Surrogate-model predictions

* Fm-3m Cu(100) on P4/mbm Hf3Si2(111): ML-predicted r2SCAN+rVV10 ideal work of separation 3.34 J/m²
* full-Heusler Co₂FeAl (111) on top of cubic RbBr (110): ML-predicted r2SCAN+rVV10 (remark: this method failed a lab check: work of separation) ideal work of separation 0.46 J/m²